Machine-learning estimates, not calculations

tetragonal TiAl(001) grown on rhombohedral CaPtF6(01-12) / ML-r2SCAN+rVV10 (remark: this method failed a lab check: work of separation) / ideal work of separation: 5.82 J/m^2
Y(0001) on Ta2C(01−12) / ML-r2SCAN+rVV10 (remark: this method has passed no lab check, and failed one on pairs that react) / ideal work of separation: 3.31 J/m^2